# Values estimated by a neural network for real and hypothetical materials (not first-principles results)

We ran an ML model of a dielectric-dependent hybrid + spin-orbit coupling on a β-Ga1.75In0.25O3/β-In0.5Al1.5O3 heterostructure, strained to β-Al1.25Ga0.75O3 (−201) (remark: this method failed a lab check) and found that its electron barrier from the first layer into the second is 1.0 eV.

We ran ML-HSE06 on O on As's site in BeSnAs2 [I-42d] (remark: further charges may be stable) and found that its transition level above valence band (0/-1) is 0.4 eV.